Machine-learning estimates, not calculations

* argutite (germanium dioxide), W(Ge)–Ti(Ge): ML-predicted HSE06 complex binding energy (neutral defects, energy cost of separating the pair) 0.14 eV
* diamond cubic silicon, Se(Si)–Pd(Si): ML-predicted HSE06 complex binding energy (Pd(Si)⁻¹ + Se(Si)⁺¹ -> (Pd(Si)-Se(Si))⁰, energy cost of separating the pair) 1.48 eV
* 4H-silicon carbide (P6_3mc, No. 186), Ti(Si)–Cl(C): ML-predicted HSE06 complex binding energy (Cl(C)⁺³ + Ti(Si)⁰ -> (Cl(C)-Ti(Si))⁺³, energy cost of separating the pair) 0.95 eV
* zinc-blende gallium antimonide, Y(Ga)–B(Ga): ML-estimated HSE06 complex binding energy (neutral defects, energy cost of separating the pair) 0.17 eV
* anatase titanium dioxide, Be(Ti)–B(Ti): ML-HSE06 complex binding energy (E_F at the CBM, energy cost of separating the pair) 0.1 eV
* 2H-tungsten diselenide, S(Se)–Li(W): ML-predicted HSE06 complex binding energy (Li(W)⁰ + S(Se)⁰ -> (Li(W)-S(Se))⁰, energy cost of separating the pair) 0.51 eV
* alpha-Al2O3 (R-3c), N on O's site next to Na on Al's site: estimated HSE06 complex binding energy (N(O)⁺¹ + Na(Al)⁻¹ -> (N(O)-Na(Al))⁰, energy cost of separating the pair) 2.43 eV
* tungstenite (tungsten disulfide) (P6_3/mmc, No. 194), P(W)–C(S): ML-HSE06 complex binding energy (C(S)⁰ + P(W)⁻¹ -> (C(S)-P(W))⁻¹, energy cost of separating the pair) 0.28 eV
* periclase (magnesium oxide), Na(i)–H(i): ML-predicted HSE06 complex binding energy (H(i)⁻¹ + Na(i)⁺¹ -> (H(i)-Na(i))⁰, energy cost of separating the pair) 0.8 eV
* cubic diamond (carbon), Ge(C)–Ga(C): estimated HSE06 complex binding energy (Ga(C)⁺¹ + Ge(C)⁰ -> (Ga(C)-Ge(C))⁺¹, energy cost of separating the pair) 1.36 eV
* beta-silicon nitride, Y(Si)–Mg(Si): ML-predicted HSE06 complex binding energy (Mg(Si)⁻¹ + Y(Si)⁰ -> (Mg(Si)-Y(Si))⁻¹, energy cost of separating the pair) 0.64 eV
* zinc-blende gallium arsenide (F-43m, No. 216), La(Ga)–Cu(Ga): ML-estimated HSE06 complex binding energy (Cu(Ga)⁻² + La(Ga)⁰ -> (Cu(Ga)-La(Ga))⁻², energy cost of separating the pair) 0.12 eV
* hexagonal La2O3 (P-3m1), P on O's site next to interstitial H: ML-predicted HSE06 complex binding energy (P(O)⁺³ + H(i)⁺¹ -> (P(O)-H(i))⁺⁴, energy cost of separating the pair) 0.16 eV
* alpha-quartz silica, Sb(Si)–Hf(Si): estimated HSE06 complex binding energy (Hf(Si)⁰ + Sb(Si)⁺¹ -> (Hf(Si)-Sb(Si))⁺¹, energy cost of separating the pair) 0.06 eV
* sinoite (disilicon dinitride oxide), Li(i)–Fe(i): ML-estimated HSE06 complex binding energy (Fe(i)⁰ + Li(i)⁻¹ -> (Fe(i)-Li(i))⁻¹, energy cost of separating the pair) 1 eV
* wurtzite GaN (P63mc), Cd on Ga's site next to Y on Ga's site: surrogate HSE06 complex binding energy (Cd(Ga)⁻¹ + Y(Ga)⁰ -> (Cd(Ga)-Y(Ga))⁻¹, energy cost of separating the pair) 0.01 eV
* molybdenite (molybdenum disulfide) (P6_3/mmc, No. 194), V(S)–Zn(Mo): ML-estimated HSE06 complex binding energy (E_F at the VBM, energy cost of separating the pair) 1.44 eV
* monoclinic hafnium oxide (P2_1/c, No. 14), Co(i)–La(Hf): ML-HSE06 complex binding energy (La(Hf)⁻¹ + Co(i)⁰ -> (La(Hf)-Co(i))⁻¹, energy cost of separating the pair) 0.33 eV
* β-Ga2O3 (C2/m), C on O's site next to interstitial K: surrogate HSE06 complex binding energy (neutral defects, energy cost of separating the pair) 0.79 eV
* zinc-blende GeSi, Co(i)–B(Si), ordered mixed crystal: surrogate HSE06 complex binding energy (E_F at the VBM, energy cost of separating the pair) 0.5 eV
* HfZrO4 (HZO) (Pc, No. 7), V(Hf)–In(Zr), ordered mixed crystal: estimated HSE06 complex binding energy (In(Zr)⁻¹ + V(Hf)⁻¹ -> (In(Zr)-V(Hf))⁻², energy cost of separating the pair) 0.14 eV
* wurtzite ZnO (P63mc), Lu on Zn's site next to interstitial H: ML-estimated HSE06 complex binding energy (Lu(Zn)⁺¹ + H(i)⁺¹ + 2 e⁻ -> (Lu(Zn)-H(i))⁰, energy cost of separating the pair) -0.27 eV
* tetragonal strontium titanate, Ta(Ti)–Cl(O): ML-HSE06 complex binding energy (neutral defects, energy cost of separating the pair) -0.33 eV
* zircon-type hafnium silicate, Sn(Hf)–Ga(Hf): ML-predicted HSE06 complex binding energy (E_F at midgap, energy cost of separating the pair) 0.07 eV
* h-boron nitride, N(B)–Ge(B): ML-predicted HSE06 complex binding energy (Ge(B)⁺¹ + N(B)⁺¹ -> (Ge(B)-N(B))⁺², energy cost of separating the pair) -0.7 eV
* 2H-aluminum nitride, Zr(Al)–Sc(Al): surrogate HSE06 complex binding energy (Sc(Al)⁰ + Zr(Al)⁻¹ -> (Sc(Al)-Zr(Al))⁻¹, energy cost of separating the pair) 0.58 eV
* zinc-blende ZnS (F-43m, No. 216), N(i)–Te(S): estimated HSE06 complex binding energy (Te(S)⁰ + N(i)⁺¹ -> (Te(S)-N(i))⁺¹, energy cost of separating the pair) 0.37 eV
* cubic scandium oxide (Ia-3, No. 206), Li(i)–Si(Sc): ML-HSE06 complex binding energy (Si(Sc)⁻¹ + Li(i)⁺¹ -> (Si(Sc)-Li(i))⁰, energy cost of separating the pair) 0.96 eV
* bixbyite indium oxide, Li(In)–Ge(In): ML-estimated HSE06 complex binding energy (Fermi level at the host's own trapped hole's level, energy cost of separating the pair) -0.04 eV
* zinc-blende InP (F-43m), C on P's site next to interstitial Cu: ML-HSE06 complex binding energy (C(P)⁻¹ + Cu(i)⁺¹ -> (C(P)-Cu(i))⁰, energy cost of separating the pair) 0.58 eV
* cuprite (Cu2O), B on Cu's site next to a vacancy of Cu: ML-predicted HSE06 complex binding energy (B(Cu)⁰ + V(Cu)⁻¹ -> (B(Cu)-V(Cu))⁻¹, energy cost of separating the pair) 0.26 eV
* monoclinic ZrO2 (P21/c), Ca on Zr's site next to interstitial vanadium (V, which isn't a vacancy): ML-estimated HSE06 complex binding energy (Ca(Zr)⁻² + vanadium(i)⁻¹ -> (Ca(Zr)-vanadium(i))⁻³, energy cost of separating the pair) 0 eV